Q: What does ML-DFT (r2SCAN) give for LaScCo₂Sn₂C (Cm)?
A: The incompressibility K is 91 GPa.